Properties predicted by machine learning.

We ran ML-r²SCAN with HSE06 band edges on Zn vacancy in BaZn2N2 [P-3m1] (in the growth that favours it most) (remark: further charges may be stable) and found that its formation energy (charge +1, Fermi level at VBM) is 2.74 eV.

We ran ML-r²SCAN with HSE06 band edges on cobalt incorporated on the germanium sublattice in GeO2 [No. 154] (in the growth that favours it most) (remark: further charges may be stable) and found that its formation energy (charge +1, Fermi level at VBM) is 0.43 eV.

We ran ML-r²SCAN with HSE06 band edges on a hydrogen interstitial defect in Ba2SrTeO6 [No. 12] (in the growth that favours it most) (remark: further charges may be stable) and found that its formation energy (charge +1, Fermi level at VBM) is -1.66 eV.

We ran ML-r²SCAN with HSE06 band edges on F on O's site in BaMo4O8(PO4)2 [I-42m] (in the growth that favours it most) (remark: further charges may be stable) and found that its formation energy (charge +1, Fermi level at VBM) is -0.23 eV.

We ran ML-r²SCAN+rVV10 with HSE06 band edges on F on Te's site in InGeTe3 [P-31m] (in the growth that favours it most) (remark: further charges may be stable) and found that its formation energy (charge +1, Fermi level at VBM) is 0.37 eV.

We ran ML-r²SCAN+rVV10 with HSE06 band edges on fluorine incorporated on the tellurium sublattice in BiAlTe3 [No. 10] (in the growth that favours it most) (remark: further charges may be stable) and found that its formation energy (charge +1, Fermi level at VBM) is 0.68 eV.

We ran ML-r²SCAN with HSE06 band edges on carbon incorporated on the phosphorus sublattice in CaGe2P2 [No. 105] (in the growth that favours it most) (remark: further charges may be stable) and found that its formation energy (charge +1, Fermi level at VBM) is 3.57 eV.

We ran ML-r²SCAN with HSE06 band edges on a lead vacancy in Rb2Li14Pb3O14 [No. 71] (in the growth that favours it most) (remark: further charges may be stable) and found that its formation energy (charge +1, Fermi level at VBM) is 4.42 eV.

When magnesium incorporated on the yttrium sublattice in SrY2Si3O10 [No. 2] (in the growth that favours it most) is calculated with ML-r²SCAN with HSE06 band edges (remark: further charges may be stable), the formation energy (charge +1, Fermi level at VBM) is 1.39 eV.

When selenium incorporated on the phosphorus sublattice in Al4AsP3 [No. 38] (in the growth that favours it most) is calculated with ML-r²SCAN+rVV10 with HSE06 band edges (remark: further charges may be stable), the formation energy (charge +1, Fermi level at VBM) is -1.08 eV.

We ran ML-r²SCAN with HSE06 band edges on oxygen incorporated on the arsenic sublattice in AuGeAs [No. 5] (in the growth that favours it most) (remark: further charges may be stable) and found that its formation energy (charge +1, Fermi level at VBM) is 1.94 eV.

We ran ML-r²SCAN with HSE06 band edges on hafnium incorporated on the zirconium sublattice in La2Zr2O7 [No. 12] (in the growth that favours it most) (remark: further charges may be stable) and found that its formation energy (charge +1, Fermi level at VBM) is -0.95 eV.

When Al vacancy in Al2TeO6 [P42/mnm] (in the growth that favours it most) is calculated with ML-r²SCAN with HSE06 band edges (remark: further charges may be stable), the formation energy (charge +1, Fermi level at VBM) is 6.86 eV.

When a hydrogen interstitial defect in Ga2Al2As2O9 [No. 55] (in the growth that favours it most) is calculated with ML-r²SCAN with HSE06 band edges (remark: further charges may be stable), the formation energy (charge +1, Fermi level at VBM) is -1.54 eV.

When nitrogen incorporated on the tin sublattice in orthorhombic CaSnO3 (in the growth that favours it most) is calculated with ML-r²SCAN with HSE06 band edges (remark: further charges may be stable), the formation energy (charge +1, Fermi level at VBM) is 3.36 eV.

We ran ML-r²SCAN with HSE06 band edges on a hydrogen interstitial defect in NbO2 [No. 88] (in the growth that favours it most) (remark: further charges may be stable) and found that its formation energy (charge +1, Fermi level at VBM) is 0.38 eV.

When fluorine incorporated on the oxygen sublattice in In2O(PO4) [No. 2] (in the growth that favours it most) is calculated with ML-r²SCAN with HSE06 band edges (remark: further charges may be stable), the formation energy (charge +1, Fermi level at VBM) is -2.19 eV.

When a gallium vacancy in Ga2TeSe2 [No. 109] (in the growth that favours it most) is calculated with ML-r²SCAN+rVV10 with HSE06 band edges (remark: further charges may be stable), the formation energy (charge +1, Fermi level at VBM) is 1.48 eV.

We ran ML-r²SCAN+rVV10 with HSE06 band edges on Sn on In's site in Cu2InAlTe4 [I-4] (in the growth that favours it most) (remark: further charges may be stable) and found that its formation energy (charge +1, Fermi level at VBM) is -0.01 eV.

When phosphorus incorporated on the silicon sublattice in Sr-celsian (SrAl2Si2O8) [No. 15] (in the growth that favours it most) is calculated with ML-r²SCAN with HSE06 band edges (remark: further charges may be stable), the formation energy (charge +1, Fermi level at VBM) is -3.41 eV.

We ran ML-r²SCAN+rVV10 with HSE06 band edges on yttrium incorporated on the dysprosium sublattice in RbDyS2 [No. 166] (in the growth that favours it most) (remark: further charges may be stable) and found that its formation energy (charge +1, Fermi level at VBM) is -0.02 eV.

We ran ML-r²SCAN+rVV10 with HSE06 band edges on tin incorporated on the cadmium sublattice in HgCd2Te2S [No. 36] (in the growth that favours it most) (remark: further charges may be stable) and found that its formation energy (charge +1, Fermi level at VBM) is 0.18 eV.

When a hydrogen interstitial defect in BiCuW2O8 [No. 2] (in the growth that favours it most) is calculated with ML-r²SCAN with HSE06 band edges (remark: further charges may be stable), the formation energy (charge +1, Fermi level at VBM) is -0.19 eV.

When Te vacancy in InSiTe [R-3m] (in the growth that favours it most) is calculated with ML-r²SCAN+rVV10 with HSE06 band edges (remark: further charges may be stable), the formation energy (charge +1, Fermi level at VBM) is 1.64 eV.

We ran ML-r²SCAN with HSE06 band edges on magnesium incorporated on the gallium sublattice in RuGa2 [No. 70] (in the growth that favours it most) (remark: further charges may be stable) and found that its formation energy (charge +1, Fermi level at VBM) is 1.22 eV.

We ran ML-r²SCAN+rVV10 with HSE06 band edges on tin incorporated on the arsenic sublattice in As2Se2S [No. 12] (in the growth that favours it most) (remark: further charges may be stable) and found that its formation energy (charge +1, Fermi level at VBM) is 0.45 eV.

When antimony incorporated on the germanium sublattice in SrCu2GeSe4 [No. 152] (in the growth that favours it most) is calculated with ML-r²SCAN+rVV10 with HSE06 band edges (remark: further charges may be stable), the formation energy (charge +1, Fermi level at VBM) is 0.33 eV.

When an arsenic-on-aluminum antisite defect in InAl2As3 [No. 9] (in the growth that favours it most) is calculated with ML-r²SCAN with HSE06 band edges (remark: further charges may be stable), the formation energy (charge +1, Fermi level at VBM) is 0.65 eV.

We ran ML-r²SCAN+rVV10 with HSE06 band edges on a native iodine interstitial in TiNI [No. 88] (in the growth that favours it most) (remark: further charges may be stable) and found that its formation energy (charge +1, Fermi level at VBM) is 2.95 eV.

We ran ML-r²SCAN with HSE06 band edges on a hydrogen interstitial defect in ZnV2O6 [No. 12] (in the growth that favours it most) (remark: further charges may be stable) and found that its formation energy (charge +1, Fermi level at VBM) is -2.09 eV.

We ran ML-r²SCAN+rVV10 with HSE06 band edges on Cl on Se's site in Rb3GePSe7 [P-1] (in the growth that favours it most) (remark: further charges may be stable) and found that its formation energy (charge +1, Fermi level at VBM) is 0.02 eV.

We ran ML-r²SCAN with HSE06 band edges on chromium incorporated on the copper sublattice in CaCuP [No. 194] (in the growth that favours it most) (remark: further charges may be stable) and found that its formation energy (charge +1, Fermi level at VBM) is 1.22 eV.